Estimates, from a fitted model

Columns: ML-estimated thermal conductivity [W m⁻¹ K⁻¹]; ML-estimated melting temperature T_m [K]; ML-estimated shear modulus [GPa]; ML-estimated mean atomic volume [Å³/atom]
TiMn2S6: 3.9, 1200, 31.0, 18.60
CdCl: 1.3, 680, 9.8, 25.8
Zr0.9Ti0.1CoSb: 12, 1900, 80, 18.46
Cu2GeS2.19Se0.81: 1.5, 1000, 29.2, 19.35
O5PtP3: 6.9, 830, 22.9, 14.76
LuKS2O8: 2.4, 1200, 23.6, 13.49
monoclinic Ag3KS2 (C2/m, #12): 0.46, 1100, 14.3, 22.3
Ag5KTe3: 0.21, 1000, 11.1, 26.1
Hg0.88Cd0.12Te: 0.9, 910, 14.3, 33.6
As4Ga3P3Te6: 1.6, 880, 18.8, 26.5
Co2Na2Pr12O21: 1.7, 1900, 58, 14.26
Rb2BaS2: 1.4, 1300, 11.5, 35.9
tetragonal MoK4P2S10 (P42/nmc, #137): 1.1, 860, 8.6, 26.2
PbICl: 0.50, 690, 10.1, 31.2
Hg0.96Be0.04Te: 1.2, 880, 14.7, 33.0
MnNa6O4: 3.6, 1200, 28.2, 14.20